Estimates, from a fitted model

Columns: ML-estimated modulus of rigidity [GPa]; ML-estimated heat of formation [eV per atom]; ML-estimated Debye characteristic temperature [K]
FeGe3KO8, 28.9 -1.92 377
CaFeO6Ti2, 88 -3.01 604
Ga6HgS13Zn3, 27.9 -0.89 299
Ba0.42Ni4Sb5Sn7, 43.2 -0.27 269
Be2H7K3, 13.5 -0.32 400
Er6Eu2Mn4O19, 76 -3.30 422
B2Cd, 97 0.11 573
Ti0.5Mg0.5B1.97, 167 -0.66 1041
CdV2, 59 0.08 354
Ba2Sn, 10.8 -0.68 144
Cd3S, 16.7 -0.30 169
GeO5RhYb, 63 -2.27 416
Mg1.8Mn0.2Si0.79Sn0.2P0.01, 40.4 -0.23 429
O3ScYb, 86 -3.84 496
Cl3CsSr, 10.7 -2.66 185
Sm2CaAl2O7, 109 -3.65 604